Estimated by a model fitted to DFT

Q: What does surrogate HSE06 give for Y occupying one Si site immediately neighbouring Cl on the O sublattice in hafnon, HfSiO4 (remark: shallow levels aren't counted)?
A: The energy of the +2/+1 transition above the valence band top is 0.55 eV.

Q: What does ML-HSE06 give for the Al_W-Mo_W complex in 2H-WSe2 (remark: shallow levels aren't counted)?
A: The thermodynamic charge transition level (-1/-2) from the valence band is 0.59 eV.

Task: estimate the ML-HSE06 result for a vacancy of O next to interstitial Be in monoclinic ZrO2 (P21/c).
Answer: neutral binding energy 1.04 eV

Q: What does surrogate HSE06 give for a nearest-neighbor pair of a carbon interstitial and a missing oxygen atom in α-quartz SiO2 (P3221) (remark: shallow levels aren't counted)?
A: The -1/-2 charge-state transition energy above the VBM is 6.8 eV.

Task: estimate the ML-HSE06 result for a nearest-neighbor pair of a Si vacancy and a Mn_Si substitution in diamond cubic Si (Fd-3m) (remark: shallow levels aren't counted).
Answer: +1/0 ionization level above the VBM 0.03 eV

Task: estimate the surrogate HSE06 result for a calcium atom occupying a silicon site paired with a Se_N substitution in Si2N2O (Cmc21).
Answer: binding energy (positive if they attract) (between neutral defects) 5.45 eV

Task: estimate the ML-estimated HSE06 result for vacancy-assisted Sn on Ca sites (with V_Ca) in charge state 0 in CaF2 (fluorite-type).
Answer: migration enthalpy 2.38 eV

Task: estimate the ML-estimated HSE06 result for the Ge_Si-Mn_i pair in 3C-SiC (remark: shallow levels aren't counted).
Answer: transition level for +3/+2 relative to the VBM 0.12 eV

Task: estimate the ML-predicted HSE06 result for the La_Hf-F_i pair in polar orthorhombic HfO2.
Answer: binding energy (positive if they attract) (between neutral defects) 1.44 eV

Task: estimate the ML-HSE06 result for Cu on Sn's site next to interstitial O in rutile SnO2 (P42/mnm) (remark: shallow levels aren't counted).
Answer: thermodynamic -1/-2 level above the valence band 2.23 eV

Q: What does ML-r2SCAN give for Ca migration by the interstitial mechanism in CdTe (F-43m) (zinc-blende, charge +2)?
A: The migration energy is 0.91 eV.

Task: estimate the ML-HSE06 result for a complex of substitutional In on the Zn sublattice and a Li_i interstitial in wurtzite ZnO.
Answer: energy lowering upon pairing, In_Zn(+1) + Li_i(+1) → In_Zn–Li_i(+2) -0.49 eV

Q: What does surrogate HSE06 give for interstitial H paired with a Na interstitial in alpha-Al2O3 (R-3c)?
A: The binding energy (positive if they attract) (H_i(-1) + Na_i(+1) → H_i–Na_i(0)) is 0.96 eV.

Q: What does ML-predicted HSE06 give for the 1NN complex of N at a site normally held by O with one Ag atom in place of a host Ga atom in β-Ga2O3 (remark: shallow levels aren't counted)?
A: The ε(-1/-2) referenced to the valence band edge is 2.7 eV.

Q: What does ML-HSE06 give for Cl occupying one C site next to the Sn-on-C substitution in diamond?
A: The pair binding energy (Cl_C(+3) + Sn_C(0) → Cl_C–Sn_C(+3)) is 0.03 eV.

Q: What does estimated HSE06 give for Ag on B's site next to a vacancy of B in zinc-blende BAs (remark: shallow levels aren't counted)?
A: The ε(-2/-3) above the valence band maximum is 1.62 eV.

Q: What does ML-predicted HSE06 give for Cl replacing a N atom next to a Hf_Ga substitution in wurtzite GaN (P63mc)?
A: The binding energy for Cl_N(+2) + Hf_Ga(+1) → Cl_N–Hf_Ga(+3) is -1.14 eV.

Q: What does estimated r2SCAN give for Mn migration by the interstitial mechanism in GeO2 (P3121) (α-quartz, charge +1)?
A: The migration energy is 0.3 eV.

Q: What does ML-predicted HSE06 give for a Hf_In substitution next to Mg replacing a Ga atom in InGaZnO4 (P2/m) (an ordered alloy)?
A: The binding energy at E_F = the conduction band's bottom is 0.41 eV.

Q: What does ML-HSE06 give for interstitial Cl paired with interstitial Cl at nearest-neighbour distance in diamond-cubic Ge (Fd-3m) (remark: shallow levels aren't counted)?
A: The ε(+2/0) above the valence band maximum is 0.37 eV.

Task: estimate the estimated HSE06 result for Si on In's site next to Y on Ga's site in In0.5Ga0.5As, with In and Ga in alternate (001) planes (the real alloy is mostly random).
Answer: neutral-state association energy 0.17 eV

Q: What does surrogate HSE06 give for Mn on Zr's site next to Si on Zr's site in Hf0.5Zr0.5O2 in hafnia's polar orthorhombic form, with Hf and Zr in alternate (001) planes (remark: shallow levels aren't counted)?
A: The position of the +1/0 level above the VBM is 1.21 eV.

Q: What does ML-predicted HSE06 give for Sn on Al's site next to Zr on Al's site in wurtzite AlN?
A: The reaction energy gain for Sn_Al(-1) + Zr_Al(+1) → Sn_Al–Zr_Al(0) is 1.19 eV.

Q: What does ML-estimated HSE06 give for a nearest-neighbor pair of nitrogen on the selenium site and carbon in place of one selenium atom in zinc-blende ZnSe (remark: shallow levels aren't counted)?
A: The -2/-3 level, VBM-referenced is 1.41 eV.

Task: estimate the ML-estimated HSE06 result for Cu at an interstitial site directly beside the V_O defect in bromellite (BeO) (remark: shallow levels aren't counted).
Answer: +2/+1 level relative to the VBM 2.8 eV

Q: What does estimated HSE06 give for the Mo_Ga-N_As pair in zinc-blende GaAs (F-43m)?
A: The fixed-charge binding energy (q = 0) is 0.45 eV.

Task: estimate the ML-HSE06 result for substitutional Ge on the Ti site as a nearest neighbour of a single Mg atom replacing Ti in anatase TiO2 (I41/amd) (remark: shallow levels aren't counted).
Answer: ε(0/-2) referenced to the valence band edge 1.22 eV

Q: What does ML-r2SCAN give for the S_O-V_O pair in charge state 0 in Y2O3 (bixbyite)?
A: The migration barrier is 2.8 eV.

Q: What does surrogate HSE06 give for Ga on Si's site next to interstitial O in β-Si3N4 (remark: shallow levels aren't counted)?
A: The transition level above valence band (0/-1) is 0.96 eV.

Q: What does surrogate r2SCAN give for Bi on interstitial sites [+5] in tetragonal SrTiO3?
A: The energy barrier for diffusion (excluding formation) is 2.65 eV.

Q: What does estimated r2SCAN give for B_Zn bound to a nearest-neighbour Zn vacancy, q = -1 in ZnTe (zinc-blende)?
A: The migration barrier is 1.69 eV.

Task: estimate the ML-HSE06 result for Pt on the Ge site beside Al at a Si site in SiGe, ordered as zinc blende (the real alloy is random) (remark: shallow levels aren't counted).
Answer: location of ε(-1/-2) above the valence band edge 1.03 eV